Q: What does ML-rev-vdW-DF2 give for NbW$_5$ (Cmmm, no. 65)?
A: The formation energy is -0.02 eV/atom.

Task: estimate the ML model of the study of a defect (r2SCAN+rVV10, against HSE06's band edges) result for interstitial Mg in TiS3 (P21/m) (remark: further charges may be stable).
Answer: defect's formation energy in mid-gap, under the growth that favours it 1.79 eV

Q: What does ML-DFT-HSE06 give for La$_2$Sc$_{21}$Ga$_6$SbTe$_7$ (Imm2, no. 44)?
A: The estimated band gap is 0.00 eV.

Task: estimate the ML-r2SCAN+rVV10 with HSE06 band edges result for monoclinic BiO$_2$(100) on tetragonal Zr$_3$GeO$_8$(001).
Answer: valence offset (film less substrate) 1.45 eV